{"formula": "amorphous La55Ti45 oxide", "xc": "ML-r²SCAN+rVV10", "remark": "a learned potential made the glass", "E [GPa]": 92}
{"formula": "TiFeRhAl", "sg": "F-43m", "case": "(110) surface, from the bulk band edges", "xc": "ML-HSE06", "ionization energy [eV]": 4.6}